Li1 Mg1 P1 (P63mc)
functional: ML-DFT-HSE06
electronic permittivity: 6.56

Co9 In8 Pt2(1-30) (P-1)
functional: ML-DFT-r2SCAN
surface energy: 1.10 J/m²

Be1 Cd3 Cs6 Rb18 Te16 (P-3m1)
functional: ML-r2SCAN+rVV10
shear modulus: 6.9 GPa

Pnma Ca3SiO(001) on Immm Na2PtO2(010), fit 2
functional: ML-r2SCAN+rVV10
remark: this method failed a lab check
work of separation: 1.03 J/m²

PdPtS2 (Pmmm)
functional: ML-DFT-r2SCAN
bulk modulus: 125 GPa

cubic CdTe (110)/rhombohedral GeSb2Te4 (0001) heterojunction
functional: ML-r2SCAN+rVV10 with HSE06 band edges
valence offset (film less substrate): -0.65 eV

IrB31 (I-43m)
functional: ML-DFT-r2SCAN
shear modulus: 186 GPa

Co1 Cr1 Lu1 Si2 (P4/nmm)
functional: ML-DFT-r2SCAN
shear modulus: 83 GPa

Ge1 Hf1 O4 (I41/amd)
functional: ML-r2SCANh
remark: without LO-TO splitting
highest zone-center phonon frequency: 911 cm⁻¹

NaBaBi (P-62m)
functional: ML-HSEsol
remark: without LO-TO splitting
highest zone-center phonon frequency: 167 cm⁻¹

Cd2 Hg1 S2 Se1 (I-4m2)
functional: ML-r2SCAN+rVV10
shear modulus: 14.1 GPa

Al2 As3 Ga1 Si2 (P63mc)
functional: ML-DFT-r2SCAN
mean electron effective mass: 0.39 electron masses

melt-quenched amorphous Si0.61Mg0.39O1.61
functional: ML-r2SCAN with HSE06's shift
remark: a learned potential made the glass; this method failed a lab check
predicted Tauc gap: 6.09 eV

Cr1 F18 P4 (P21/c)
functional: ML-r2SCAN+U+rVV10 and HSE06
electronic permittivity: 1.94

Ni2 S4 V1(100) (Imma)
functional: ML-r2SCAN+rVV10
work function: 5.64 eV

Hg2BeSe3 (Cc), temperature: 300
functional: ML-DFT-r2SCAN
mean lattice thermal conductivity with one isotope of each element at 300 K by the Boltzmann equation in r2SCAN: 0.59 W/(m K)

Ga8 Ir4 Si1 (I41/acd)
functional: ML-DFT-r2SCAN
plasma frequency: 2.66 eV

Cu1 Ho2 K1 Se4 (Cmcm)
functional: ML-DFT-r2SCAN
electronic permittivity by r2SCAN: 6.57

ScB12 on GaN (000-1)
functional: ML-r2SCAN with HSE06 band edges
remark: this method failed a lab check
electron barrier: 0.02 eV

Al2 Se4 Zn1 (R-3m), V_Se, under the most favorable growth conditions for the defect
functional: ML-r2SCAN+rVV10 with HSE06 band edges
remark: further charges may be stable
formation energy with Fermi level in mid gap: 1.30 eV

Ca3Ge3Mo2O12 (Ia-3d)
functional: ML-r2SCAN+U and HSE06
static dielectric constant: 9.7

orthorhombic ZrO2 (110)/tetragonal CuGaTe2 (110) heterojunction
functional: ML-r2SCAN+rVV10 with HSE06 band edges
valence offset (film less substrate): -3.51 eV

Be4 O5 Sr1 (P21/c)
functional: ML-DFT-r2SCAN
remark: without LO-TO splitting
highest zone-center phonon frequency: 1048 cm⁻¹

Al2 Pd2 Yb1(201) (P4/nmm)
functional: ML-DFT-r2SCAN
work function: 3.83 eV

amorphous Al0.8Ta0.2O1.7 on monolayer MoSe2
functional: ML-r2SCAN with hybrid band edges
remark: a learned potential made the glass; this method failed a lab check
electron barrier: 1.59 eV

Hf3 Mo1 N4(310) (Pm-3m)
functional: ML-DFT-r2SCAN
surface energy: 1.82 J/m²

GaTe monolayer in contact with Ga (010)
functional: ML-r2SCAN+rVV10 with HSE06 band edges
remark: this method failed a lab check
electron barrier: 0.66 eV

V (110) bonded to Ta2Si (101)
functional: ML-r2SCAN+rVV10
remark: this method failed a lab check
work of separation: 4.90 J/m²

Ti3Y deposited on ZrO2, with 4.5 interfacial O atoms per nm²
functional: ML-DFT-r2SCAN
remark: a learned potential made the glass
unrelaxed work of separation: 4.22 J/m²

Ba3 In1 Li7 S7(103) (I4/mmm)
functional: ML-DFT-r2SCAN
ionization potential: 3.68 eV

ordered CdTe0.125Se0.5S0.375 (P21), T/K = 300
functional: ML-DFT-r2SCAN
isotopically pure lattice thermal conductivity: 3.9 W/(m K)

Li1 O12 P4 Y1 (C2/c)
functional: ML-DFT-HSE06
predicted band gap: 8.01 eV